Estimates from a network trained on simulations for materials that may not exist

compound & space group & functional & result \\
\hline
PaCo2Ga & Fm-3m & ML-r²SCAN & bare plasma frequency ω_pl 3.74 eV \\
CuAu6Zn2 & C2/m & ML-r²SCAN & bare plasma frequency ω_pl 7.63 eV \\
Ba2CaPd4In3 & P-4m2 & ML-r²SCAN & bare plasma frequency ω_pl 3.66 eV \\
RhMnMo & C2/m & ML-r²SCAN, from the Fermi surface & average plasma frequency 3.38 eV \\